To the reader: each result here is what a machine-learned model estimates the named functional would give, not a calculation or measurement. Some random noise has been added.

The ML-DFT-r2SCAN number for the interface segregation energy (lowest-energy interface site minus semiconductor bulk site) of arsenic on a host lattice site at the junction of ScP (relaxed from COD 2310238) and Si(100) (remark: an idealized interface) is 0.4 eV.
With ML-r2SCAN+rVV10, the relaxed separation energy per unit area for Sc2O3(110) covered first with fluorine at 11.7 atoms per nm² and then with Au(111) (remark: this method failed a lab check: a work of adhesion's change between two substrates) is about 1.6 J m⁻².
The ML-r2SCAN+rVV10 value of the relaxed work of adhesion for Au(001) on ZrSiO4(101) with 1.0e15 atoms/cm² of fluorine where the two meet (remark: this method failed a lab check: a work of adhesion's change between two substrates) is 1.73 J m⁻².
The entry for a defect pair of substitutional arsenic on the zinc site and a vacancy on the tellurium sublattice (As_Zn–V_Te) in ZnTe records the ML-DFT-HSE06 binding energy (positive = bound) for neutral defects as about 1.9 eV.
The table lists the ML-DFT-HSE06 E_bind (neutral defects, isolated defects minus complex) for the complex formed by the cobalt interstitial and the ruthenium interstitial in cubic diamond (carbon) as 4.01 eV.
ML-DFT-r2SCAN puts the work of separation (relaxed separated slabs minus the joined interface, per unit area, with the impurity on its preferred side) for the CuPd(110)-on-α-cristobalite-type SiO2(111) interface carrying 5.7 atoms/nm² of nitrogen (remark: not checked against measurements) at about 0.16 J m⁻².
With ML-r2SCAN+rVV10, the relaxed adhesion energy (work per area to split the interface, minimized over which surface keeps the impurity) for Sb(0001)/GaN(11-20) with 1.8e14 atoms/cm² of sulfur between film and substrate (remark: this method failed its lab check) is 0.5 J m⁻².
Q: What is the ML-DFT-HSE06 association energy for neutral defects (energy released on pairing) for the boron–niobium complex (B_{i}–Nb_{i}) in elemental silicon? A: about 1.55 eV.
Next is carbon at a site normally held by Ge sitting between the Ti5Ge3 (Mn5Si3 type) film and the Ge(100) surface (remark: an idealized interface), where ML-DFT-r2SCAN puts the segregation energy (minimum dopant energy over interface sites minus its energy within the semiconductor) at -2.88 eV.
For the work of separation (relaxed separated slabs minus the joined interface, per unit area, with the impurity on its preferred side) for the Pb(001)/LaB6(111) interface after the addition of a sheet density of 1.3e15 hydrogen atoms per cm² (remark: not checked against measurements), the ML-DFT-r2SCAN value is 0.1 J m⁻².
The ML-DFT-HSE06 prediction for the binding energy (energy released when two neutral defects form a neutral pair) of the 1NN complex of an extra hydrogen atom on the monolayer with substitutional nickel on the Mo site in 1L MoSe2 is 1.4 eV.
In the ML-r2SCAN+rVV10 description of Rh(111) on LaAlO3(10-14) with carbon at a coverage of 0.15 ML between them (remark: this method failed a lab check: a work of adhesion's change between two substrates), the interfacial work of separation is 1.3 J m⁻².
For a defect pair of a Ba substitutional and the Li interstitial in Si, the ML-DFT-HSE06 E_bind (neutral pair from neutral constituents, > 0 is attractive) is 1.9 eV.
[ML-DFT-r2SCAN] The solute segregation energy (energy with the dopant at its preferred interface site less that with it in the semiconductor) for antimony substituting for Si at the junction of ScGe and Si(110) (remark: an idealized interface) is -1.34 eV.
Using ML-DFT-HSE06, we find that the binding energy for neutral pair from neutral constituents (> 0 is attractive) for Co on Ge's site next to interstitial Al in diamond-cubic Ge (Fd-3m) is 2.3 eV.
ML-r2SCAN+rVV10 work of separation for the RuAl(110)/bixbyite-type In2O3(110) interface after the addition of chlorine at an areal density of 11.0 nm^-2 (remark: this method failed a lab check: a work of adhesion's change between two substrates): about 0.5 J m⁻².
